Rough figures, taken from calculations and perturbed at random

When Sn on Hf's site next to a vacancy of O in baddeleyite-type HfO2 is calculated with approximate HSE06, the +2/0 level below the conduction band minimum is 2.51 eV.